Estimated by a model fitted to DFT

When Mn on W's site next to Re on W's site in bulk 2H-WSe2 is calculated with ML-HSE06 (remark: shallow levels aren't counted), the E_C − ε(+2/+1) is 1.43 eV. When a H_i interstitial beside substitutional selenium on the oxygen sublattice in monoclinic ZrO2 is calculated with ML-estimated HSE06 (remark: shallow levels aren't counted), the ε(+3/+1) measured down from the conduction band edge is 3.69 eV. When sulfur replacing a nitrogen atom paired with a missing gallium atom in wurtzite GaN is calculated with estimated HSE06 (remark: shallow levels aren't counted), the CBM-referenced depth of ε(-1/-2) is 1.31 eV. We ran ML-HSE06 on a complex of C on the O sublattice and the Ti vacancy at nearest-neighbour separation in rutile TiO2 (remark: shallow levels aren't counted) and found that its distance of the +6/+4 level below the conduction band is 2.82 eV.